Estimated by a model fitted to DFT

Q: What does ML-estimated HSE06 give for the Sb_Si-F_i pair in 4H-SiC (remark: shallow levels aren't counted)?
A: The thermodynamic charge transition level (+2/0) from the valence band is 0.41 eV.